Approximate values from a learned model for possibly hypothetical materials

crystal  symmetry  functional  result
KMg₄TaO₇  P6₃mc, No. 186  ML-r²SCAN  estimated least direct gap with spin-orbit coupling 4.6 eV
Rb₂B₄O₇ (rubidium tetraborate)  P1̄, No. 2  ML-r2SCAN shifted to the HSE06 gap  efficiency of an ideal solar cell 0.5 μm thick by direct absorption 0 %